Estimated by a model fitted to DFT

| compound | system | functional | remark | result |
|---|---|---|---|---|
| monoclinic ZrO2 | Hf-on-Zr substitution neighboring a Mn-on-Zr substitution | surrogate HSE | shallow levels aren't counted | triple acceptor level (−2/−3) above Ev 5.16 eV |
| Si-I | Hf at a substitutional site neighboring In at a substitutional site | ML-estimated HSE | - | binding energy Eb for (Hf_{Si}–In_{Si})′ formed from Hf_{Si}^{×} + In_{Si}′ (> 0 is attractive) -0.01 eV |